Compound, Theory, Remark, Static relative permittivity
"a-La₂O₃-HfO₂-Ta₂O₅ (38.8 mol% La₂O₃ and 5 mol% Ta₂O₅, balance HfO₂)", ML-r2SCAN, a learned potential made the glass, 22.7
"a-GeO₂-TeO₂-WO₃ (31 mol% TeO₂ and 18 mol% WO₃, balance GeO₂)", ML-r2SCAN, a learned potential made the glass, 11.3
a-Si₀.₇₅Hf₀.₂₅O₂, ML-r2SCAN, a learned potential made the glass, 5.80
"a-In₂O₃-SnO₂-HfO₂ (34.8 mol% SnO₂ and 20.3 mol% HfO₂, balance In₂O₃)", ML-r2SCAN, a learned potential made the glass, 16.5
a-Al₀.₄₂Hf₀.₃₅Zr₀.₂₃OxNy (N/(N+O) = 0.4), ML-r2SCAN, a learned potential made the glass, 18.7
a-C₅₃H₂₇Na₂₀ (2.037 g/cc), ML-r2SCAN, a learned potential made the glass, 8.1
amorphous In₂O₃/WO₃-doped SnO₂ (13.6 mol% In₂O₃ and 9.1 mol% WO₃), ML-r2SCAN, a learned potential made the glass, 15.2
"a-MgO-Nb₂O₅-Al₂O₃-ZnO (13.3 mol% Nb₂O₅, 13.3 mol% ZnO and 7.9 mol% Al₂O₃, balance MgO)", ML-r2SCAN, a learned potential made the glass, 14.1